ML-r2SCAN+rVV10 with HSE06 band edges predicts that Si_P in SrCaP2 (P-62m) (remark: further charges may be stable) has a (+/0) level relative to the valence band maximum of 0.13 eV.

ML-r2SCAN on a learned potential's paths gives C migration by the vacancy mechanism in Zr3FeC (Cmcm) (path: the easiest) an E_mig of 2.37 eV.

an ML model of a dielectric-dependent hybrid with spin–orbit coupling predicts that the PbZr0.75Hf0.25O3/BaTiO3 interface on a (001) Sr0.5Ca0.5Zr0.75Ti0.25O3 substrate (remark: this method failed a lab check) has a conduction band discontinuity ΔEc (positive if higher in BaTiO3) of -0.47 eV.

ML-r2SCAN+rVV10 gives NiAl (110) on WSi2 (110) (remark: this method failed a lab check) a work of separation W_sep of 3.49 J m-2.